Estimated by a model fitted to DFT

## tetragonal Sn(100)/cubic NdS(100) junction
ML-predicted r2SCAN+rVV10 results
interface separation energy: 1.19 J/m²

## orthorhombic TiGe2(010)/orthorhombic SrSn(010) junction
ML-predicted r2SCAN+rVV10 results
interface separation energy: 0.99 J/m²

## hexagonal Co(10-10)/orthorhombic BaCu2Se2(101) junction
ML-predicted r2SCAN+rVV10 results
remark: this method failed a lab check: work of separation
interface separation energy: 1.92 J/m²

## cubic Na(110)/tetragonal SrGa4(112) junction
ML-predicted r2SCAN+rVV10 results
interface separation energy: 0.86 J/m²

## cubic CoSi2(111)/hexagonal SrAgP(10-12) junction
ML-predicted r2SCAN+rVV10 results
remark: this method failed a lab check: work of separation
interface separation energy: 1.61 J/m²

## cubic LaSe(100)/rhombohedral SrZrN2(10-14) junction
ML-predicted r2SCAN+rVV10 results
remark: this method failed a lab check: work of separation
interface separation energy: 0.75 J/m²

## Im-3m Cs(100) on Fm-3m VN(100)
ML-predicted r2SCAN+rVV10 results
interface separation energy: 0.59 J/m²

## cubic BaSnO3(100)/TiO2(100) (P42/mnm) junction
ML-predicted r2SCAN+rVV10 results
interface separation energy: 1.64 J/m²